Estimates, from a fitted model

Columns: ML-estimated energy gap [eV]; ML-estimated bulk modulus [gigapascals]; ML-estimated Debye temperature [K]; ML-estimated thermal conductivity [W/(cm K)]
As0.42P0.58 | 0.22 28.1 260 0.113
potassium cadmium chloride K3Cd2Cl7 | 5.0 22.1 210 0.0099
calcium strontium oxide Ca0.9Sr0.1O | 6.5 111 600 0.087
Ca2LaSbO6 | 4.1 132 470 0.0249
P4/mcc ZrSe4 | 1.1 34.4 210 0.0222
GePr11.8Lu0.2O20 | 4.8 136 380 0.0191
Sc0.7Ga0.3CuP2Te6 | 0.76 26.9 160 0.0148
Te0.95Sn0.9956Se0.05 | 0.22 38.2 200 0.0240
Ge0.4Hf0.6Se2 | 1.1 36.9 200 0.0156
Cu2Ta4O10.45Se0.55 | 2.2 175 350 0.0224
terbium thulium indium oxide Tb2Tm2In2O9 | 3.9 152 400 0.0414
Al0.93Ga0.07As0.56Sb0.44 | 1.6 66 340 0.115
Nd3Ge2IS8 | 2.5 48.4 250 0.0088
cesium ruthenium bromide Cs2RuBr6 | 1.5 11.6 110 0.0056
Y2Bi6Au3Cl9O24 | 2.5 39.7 200 0.0120
Ge5AuS4Cl4 | 1.9 21.9 180 0.0101
KTbP3I3O17 | 4.5 38.6 300 0.0125
S11Tb2Ti4 | 0.67 71 340 0.0130
NaCaNi0.98Mg0.02F6 (No. 163) | 2.8 45.8 360 0.0271
KW2O6 | 2.6 150 370 0.110
In2Ni2O6Sr (No. 139) | 2.2 133 360 0.0300
cesium silver molybdenum oxide CsAgMoO4 | 3.3 29.3 170 0.0078
CaV2P2O11 | 2.4 93 570 0.0278
CsB0.75Tl0.25O2 | 3.3 39.0 200 0.0102